Estimates, from a fitted model

Table. ML-estimated band gap energy [electronvolts].
SmCd2InS5, 2.19
BaY2MgO5, 5.26
Ca6Pr3Br19, 5.08
Cl6Cs3Er [P21/c], 6.77
P0.95As0.05OI, 2.57
K2Ho2Sb2Se9, 1.40
Nd4Zr(SO)4, 2.19
CoSnS3, 1.11
Si0.85Co0.15O2 [P42/mnm], 4.44
CsHg4In5Te12, 1.09
In0.27Al0.73As0.41Sb0.59, 1.40
LaN5Ge3, 3.14
La2MgSiO6, 5.69
LiBr0.36I0.64, 6.02
HgAg4Sn2Se7, 0.66
RbIn5O6, 2.23
Sr1.92Ba0.08MgWO6 [I4/m], 3.60
MnBa(CN2)2, 3.06
CuBr1.8Cl0.2, 1.59
CeO2K0.001Rb0.0032, 3.28
Zn2GeSe4, 2.11
Zr0.65V0.35O2, 2.05
CsBe4Al5S12, 4.26
Ge0.9Pb0.1Se [Fm-3m], 0.78